# Approximate values from a learned model for real and hypothetical materials (not first-principles results)

[an ML model of the study of adsorption in HSE06+D4 (starting from r2SCAN's structures)] CaCo₂As₂(001) (P4/nmm): HSE06+D4 adsorption energy of sulfur = -1.91 eV
[ML-RPBE] TcFeBi(112̄1) (P6̄2m): N adsorption energy (RPBE) = -0.56 eV
[an ML model of the study of adsorption in HSE06+D4 (starting from r2SCAN's structures)] NbGe(103) (I4₁md): HSE06+D4 adsorption energy of hydrogen = -0.52 eV
[ML-DFT-r2SCAN] Y₃Mg₄Ag(100) (P4̄2m): E_ads(H) from r2SCAN = -1.00 eV
[ML-BEEF-vdW, on RPBE's structures] NaAg₇Cl₁₂(100) (Im3̄): BEEF-vdW hydrogen adsorption energy E_ads = -0.39 eV
[an ML model of the study of adsorption in HSE06 (starting from r2SCAN's structures)] NaGa₆Al₂TaN₁₀(101̄7) (R3m): ΔE_H* (HSE06) = -0.94 eV
[ML-RPBE] CaZn(110) (Pm3̄m): N adsorption energy (RPBE) = -0.40 eV
[ML-DFT-r2SCAN] KTi₃N₄(101̄1) (R3̄m): E_ads(S) from r2SCAN = -1.76 eV
[ML-DFT-r2SCAN] Ti₂ZnGa₃(311̄) (Cm): E_ads(S) from r2SCAN = -2.36 eV
[ML-RPBE] KWSe(001) (P4/nmm): H adsorption energy (RPBE) = 0.43 eV
[ML-DFT-r2SCAN] Ba₅Pd₅S₁₄(101̄0) (P3̄m1): E_ads(H) from r2SCAN = -0.32 eV
[ML-RPBE] Ce2MgNi2 (P4/mbm), (001) surface: H adsorption energy (RPBE) = -0.47 eV